Within ML-r2SCAN+U, ScNiZrO5 (Cc) is found to have a formation energy of -2.9 eV/atom.